Surrogate-model predictions

estimated r2SCAN+rVV10 predicts that La(001) on TiO2(001) (anatase structure) (remark: this method failed a lab check: a work of adhesion's change between two substrates) has a work of separation of 2.21 J/m².
estimated r2SCAN+rVV10 predicts that hexagonal ZnS(0001)A with a hexagonal Co(0001) overlayer (remark: this method failed a lab check: work of separation) has a work of separation of 1.55 J/m².
estimated r2SCAN+rVV10 predicts that Na(100) with a Ti2N(110) overlayer has a work of separation of 1.11 J/m².
estimated r2SCAN+rVV10 predicts that Nb(110) with a CrSb(10-10) overlayer has a work of separation of 2.87 J/m².
estimated r2SCAN+rVV10 gives CaTe(100) with a Nb3Te(110) overlayer (remark: this method failed a lab check: work of separation) a work of separation of 1.45 J/m².
estimated r2SCAN+rVV10 predicts that Fm-3m Au(100) on F-43m ZnTe(100) (remark: this method failed a lab check: work of separation) has a work of separation of 1.07 J/m².
estimated r2SCAN+rVV10 gives MnF2(110) with a SrY2O4(001) overlayer a work of separation of 1.15 J/m².
estimated r2SCAN+rVV10 gives Dy2O3(110) with a HoTl(110) overlayer (remark: this method failed a lab check: work of separation) a work of separation of 1.98 J/m².
estimated r2SCAN+rVV10 gives K2O(111) with a Ho(10-10) overlayer (remark: this method failed a lab check: work of separation) a work of separation of 0.87 J/m².
estimated r2SCAN+rVV10 gives NbGa3(001) with a LaMg3(111) overlayer a work of separation of 2.18 J/m².
estimated r2SCAN+rVV10 predicts that KO(111) with an YSe(100) overlayer (remark: this method failed a lab check: work of separation) has a work of separation of 0.28 J/m².
estimated r2SCAN+rVV10 gives Al3Sc(111) on a Si-terminated Mo5Si3(110) substrate (remark: this method has passed no lab check, and failed one on pairs that react) a work of separation of 2.42 J/m².
estimated r2SCAN+rVV10 predicts that Pnma PtGe(001) on P4/mmm MnIr(110) has a work of separation of 3.33 J/m².
estimated r2SCAN+rVV10 predicts that Sr3SiO(010) with a ZrN(100) overlayer (remark: this method failed a lab check: work of separation) has a work of separation of 1.15 J/m².
estimated r2SCAN+rVV10 predicts that rhombohedral Ga2O3(01-12) with a MgSiN2(010) overlayer has a work of separation of 3.5 J/m².
estimated r2SCAN+rVV10 gives Hf2Ge(211) with a Po(100) overlayer a work of separation of 1.75 J/m².
estimated r2SCAN+rVV10 predicts that CdP2(100) with an YH2(110) overlayer (remark: this method failed a lab check: work of separation) has a work of separation of 1.39 J/m².
estimated r2SCAN+rVV10 predicts that Fm-3m K2O(111) on Fd-3m Si(100) has a work of separation of 1.66 J/m².
estimated r2SCAN+rVV10 gives InAs(110) with a rhombohedral GeTe(11-20) overlayer a work of separation of 0.8 J/m².
estimated r2SCAN+rVV10 gives cubic CuI(110) with a VRh3(110) overlayer (remark: this method failed a lab check: work of separation) a work of separation of 1.78 J/m².
estimated r2SCAN+rVV10 gives TaVO5(100) with a Ni(100) overlayer (remark: this method failed a lab check: work of separation) a work of separation of 0.76 J/m².
estimated r2SCAN+rVV10 gives Cu2HgGeS4(001) with a ZrTe(10-10) overlayer (remark: this method failed a lab check: work of separation) a work of separation of 0.55 J/m².
estimated r2SCAN+rVV10 predicts that NdSe(100) with a tetragonal YSi2(101) overlayer has a work of separation of 1.37 J/m².
estimated r2SCAN+rVV10 predicts that GeSe(100) with a ScS(100) overlayer (remark: this method failed a lab check: work of separation) has a work of separation of 0.67 J/m².
estimated r2SCAN+rVV10 gives TiAl(101) on a KCl(110) substrate (remark: this method failed a lab check: a work of adhesion's change between two substrates) a work of separation of 0.56 J/m².
estimated r2SCAN+rVV10 gives TiIr3(100) with a Ca(111) overlayer a work of separation of 3.08 J/m².
estimated r2SCAN+rVV10 predicts that WSi2(101) with a Ba2Nb5O9(001) overlayer has a work of separation of 1.61 J/m².
estimated r2SCAN+rVV10 predicts that Sr3As4(010) with a Ba2Bi2O5(10-1) overlayer has a work of separation of 0.84 J/m².
estimated r2SCAN+rVV10 predicts that GaSb(100) with a RbSmO2(0001) overlayer has a work of separation of 0.41 J/m².
estimated r2SCAN+rVV10 predicts that LaGa2(10-12) with an InTe(100) overlayer has a work of separation of 1.56 J/m².
estimated r2SCAN+rVV10 predicts that Cmcm Ca3VN3(001) on I-42d CuGaSe2(110) has a work of separation of 1.3 J/m².
estimated r2SCAN+rVV10 predicts that Sc2C(01-11) with a CrB(111) overlayer has a work of separation of 3.53 J/m².